# Properties predicted by machine learning for possibly hypothetical materials

Calculations on FrI₃O₈ (space group P-3m1) with ML-r²SCAN+U shifted to the HSE06 gap yield an ideal solar conversion efficiency of a 0.5 micron thick PV cell without phonon-assisted absorption of 0.0 %.
Calculations on InNaO₃Sr (space group P2₁/c) with ML-r²SCAN shifted to the HSE06 gap yield an ideal solar conversion efficiency of a 0.5 micron thick PV cell without phonon-assisted absorption of 1.0 %.